Estimates from a network trained on simulations for possibly hypothetical materials.

Compound & Theory & Interface energy [J/m²] \\
\hline
TiB$_{2}$/InAlP$_{2}$(110) stack & ML-DFT-r2SCAN & 2.01 \\
ScNi2Ga on BAs(001) & ML-DFT-r2SCAN & 0.29 \\
YIn$_{3}$/InGaP$_{2}$(001) stack & ML-DFT-r2SCAN & 0.08 \\
LaIr$_{2}$/GaN(10$\bar{1}$0) stack & ML-DFT-r2SCAN & 1.14 \\
Ni$_{2}$Si/H-terminated diamond(110) stack & ML-DFT-r2SCAN & 1.10 \\
IrSi/InGaP$_{2}$(110) stack & ML-DFT-r2SCAN & 1.22 \\
Sc$_{3}$Si$_{5}$/AlN(10$\bar{1}$0) stack & ML-DFT-r2SCAN & 1.39 \\
CoSn2 on InAlAs2(001) & ML-DFT-r2SCAN & 0.66 \\
V$_{3}$Ge/CdS(10$\bar{1}$0) stack & ML-DFT-r2SCAN & 0.56 \\
NbGe2 on ZnS(001) & ML-DFT-r2SCAN & 1.14 \\
Hf$_{2}$Pd/H-terminated diamond(111) stack & ML-DFT-r2SCAN & 0.64 \\
Ir/AlGaN$_{2}$(000$\bar{1}$) stack & ML-DFT-r2SCAN & 1.80 \\
TaPd$_{2}$/AlSb(001) stack & ML-DFT-r2SCAN & 0.17 \\
Ta on Cd2SeTe(001) & ML-DFT-r2SCAN & 0.35 \\
Pt$_{3}$Sn/Ga$_{2}$AsSb(001) stack & ML-DFT-r2SCAN & -0.02 \\
Mg/O-terminated diamond(001) stack & ML-DFT-r2SCAN & -5.46 \\